Machine-learning estimates, not calculations

Ir(111) on a NiGe(210) substrate; surrogate r2SCAN+rVV10 (remark: this method has passed no lab check, and failed one on pairs that react); reversible work per unit area to separate the interface into two free surfaces: 3.4 J m⁻²
TbZn(110) [Pm-3m]/Na2Te(110) [Fm-3m] interface; surrogate r2SCAN+rVV10 (remark: this method failed a lab check: work of separation); work per unit area to separate the interface into two free surfaces: 1.02 J m⁻²